Estimates from a network trained on simulations (not calculations).

formula	symmetry	system	method	ionization potential [eV]
GeNbO(PO4)	Pna21	(100) surface	ML-r2SCAN	5.8
F4 Na1 U1	P3	(11-20) face	ML-r2SCAN+U	3.6
Fe1 La2 Mg1 O6	P-1	(01-1) face	ML-r2SCAN+U	5.7
LaPtI	P-3m1	(0001) surface	ML-r2SCAN+rVV10	5.6
Fe1 Te1 Th1	F-43m	(210) face	ML-r2SCAN	3.5
Mg3Y3N5	P2/m	(001) surface	ML-r2SCAN	3.3
Ag1 In1 S3 Zr1	Cmcm	(010) face	ML-r2SCAN+rVV10	4.8
silver metatitanate (Ag2TiO3)	Cmc2_1	(100) face	ML-r2SCAN	5.9
In2SnS4	Pnma	(101) surface	ML-r2SCAN	5.4
Hf4 O9 Sr1	Pmmn	(001) face	ML-r2SCAN	6.5
Be1 F4 Yb1	P2_1/c	(011) face	ML-r2SCAN	3.0
B3 Cs3 S4 Se2	C2/c	(010) face	ML-r2SCAN	4.4